A machine-learned model estimated all of the following values to approximate the stated functional; they are not calculations or measurements. Some random noise has been added.

For Sr(001) on rock salt-type TiC(001) with Ti at 6.2 atoms per nm² between them (remark: not checked against measurements), the ML-r2SCAN separation energy per unit area (after relaxation, impurity kept on the side that minimizes the energy) is 1.50 J/m2.
Method: ML-HSE06; property: defect binding energy (pair and separate parts all uncharged, positive means bound); structure: SiGe (F-43m) containing a single Co interstitial and Pt occupying one Ge site as nearest neighbours; value: 1.63 eV.
Estimated pair binding strength (energy by which the neutral pair lies below its separate neutral constituents) for one O atom in place of a host C atom and one Hf atom in an interstitial position in adjacent positions in the SiC (F-43m) lattice (ML-HSE06): 2.3 eV.
[ML-r2SCAN] The segregation energy (minimum dopant energy over interface sites minus its energy within the semiconductor) for N occupying one Si site at the boundary between Si(110) and a film of Ni3Ge (Cu3Au type) (remark: an idealized interface) is -2.51 eV.
The entry for the 1NN complex of an empty Zn lattice site with the Au_Ga substitutional defect in crystalline InGaZnO4, with Ga and Zn ordered in rows records the ML-HSE06 pair binding energy (neutral charge states, negative if unbound) as 1.0 eV.
The ML-HSE06 value of the pairwise binding energy for the Mg_Ge substitutional defect with a single C interstitial as its nearest neighbour in SiGe, ordered as zinc blende (the real alloy is random) (remark: all defects neutral) is 2.80 eV.
System: Ga on the Si sublattice paired with one B atom in an interstitial position at nearest-neighbour distance in SiGe, ordered as zinc blende (the real alloy is random); functional: ML-HSE06; defect-pair binding energy (all species neutral, positive for attraction): 1.23 eV.
With exchange and correlation described by ML-HSE06, the neutral-state binding energy for Hf occupying one Ge site paired with H on the Si sublattice at nearest-neighbour distance in SiGe is 2.1 eV.
Estimated incremental interstitial binding energy for one Nb atom in an interstitial position attached to the vacancy-dopant cluster S3V in Ge (remark: all defects neutral) (ML-HSE06): 2.1 eV.
The entry for the Pt_i defect at the plane of contact between Re (hcp) and SiGe(001) (remark: an idealized interface) records the ML-r2SCAN interfacial segregation energy as -2.3 eV.
ML-r2SCAN | NiAl(110) deposited over F impurities at 3.9e14 cm⁻² on N-ended ε-Fe2N-type Ta2N(-12-11) (remark: not checked against measurements) | relaxed separation work (lower of the values for leaving the impurity on the film or on the substrate) | 1.2 J/m²
